Machine-learning estimates, not calculations

[estimated r2SCAN+rVV10] Pm-3m ZrIr3(110)/P-62m TaN(10-11) interface: separation work = 4.1 J m⁻²